Estimates, from a fitted model

# ML-estimated volume per atom V₀ [Å³]; ML-estimated linear thermal expansion coefficient [10⁻⁶/K]
KFeAs = 23 23.4
Na4O39P6Ta9 (P21212) = 13.4 5.5
LiDyGe (P-62m) = 20 14.3
Ca3Zn3FeCu7 = 16.8 19.2
Na2La2Tm2SO10 = 14.0 13.8
CeFeO3 = 12.0 10.8
Ca2B6H4O13 (P21) = 9.1 14.2
H5Hg3C3OCl7F = 18.6 30.5
Na2P3 = 22 24.8
Ho5O3 = 17.9 11.4
NaCr2 = 18.0 21.3
Ba2NdCu2SbO8 = 13.7 13.0
Fe3(SeO3)3H2O = 12.6 14.5
Si2O2NI = 18.6 10.5
La2H4Pd = 14.3 14.5
RbSi4O2N7H6 = 10.8 12.2
Na2Mn2NiN6 = 12.7 18.4
Cs3Zr7CI20 = 38 29.3
Rb2InP2 = 33 24.9
Tb2Al6Si4Zn = 18.6 13.3
Tl2TeH6O10 = 10.8 20.3
RbAgBr2 = 31 34.2
ZnPO3F·2H2O = 9.5 17.2
Br4F3NaOV = 22 29.7
InSb2S4I = 26 19.6
Sr3MgH4C2N2O5 = 12.1 15.9
Sn17Yb2 (R-3m) = 27 18.5
Nd5H6Cl19 = 22 23.7
Sr2Gd2Fe4O11 = 12.2 11.2
La3HfBrCl3 = 29 15.9
In3GaNi2 = 17.8 14.9
CaSi3TeH5O6 (P21/m) = 14.3 18.0